Surrogate-model predictions for real and hypothetical materials

At the ML-HSE06 hybrid DFT level, a PbBVO5(0001) slab (P3121) (from the bulk band edges) shows an IP of 7.0 eV.
According to ML-r2SCAN meta-GGA, amorphous Si0.78Ta0.13Ti0.09OxNy (N/(N+O) = 0.39) (remark: a learned potential made the glass) has a ΔEf of -2.1 eV/atom.
According to ML-DFT-LDA, FeNi15Ag3Ge6 (Pnma) has a modulus of elasticity in shear of 63 GPa.
According to ML-r2SCAN+U, NaInMoF6 (Fm-3m) has a bulk modulus K of 36 GPa.